Machine-learning estimates, not calculations

- As$_{2}$Te$_{3}$(001) covered by Sr$_{2}$TiO$_{4}$(001): ML-predicted r2SCAN+rVV10 work of separation W$_{sep}$ 0.5 J/m²
- trigonal SiO$_{2}$(10-10) covered by β-Co(110): ML-predicted r2SCAN+rVV10 (remark: this method failed a lab check: work of separation) work of separation W$_{sep}$ 2.4 J/m²
- Cu$_{2}$ZnSnS$_{4}$(001) covered by SrN$_{2}$O$_{6}$(100): ML-predicted r2SCAN+rVV10 work of separation W$_{sep}$ 0.5 J/m²
- Li$_{3}$TaO$_{4}$(001) covered by RuAl(100): ML-predicted r2SCAN+rVV10 (remark: this method failed a lab check: work of separation) work of separation W$_{sep}$ 2.7 J/m²
- YAg(110) covered by Y$_{2}$BiO$_{2}$(101): ML-predicted r2SCAN+rVV10 work of separation W$_{sep}$ 1.7 J/m²
- CuBr(110) covered by SnF$_{4}$(001): ML-predicted r2SCAN+rVV10 work of separation W$_{sep}$ 0.2 J/m²
- YPt$_{2}$(111) covered by MoP(0001): ML-predicted r2SCAN+rVV10 work of separation W$_{sep}$ 4.3 J/m²
- BaTe(100) covered by Zn(0001): ML-predicted r2SCAN+rVV10 (remark: this method failed a lab check: work of separation) work of separation W$_{sep}$ 0.7 J/m²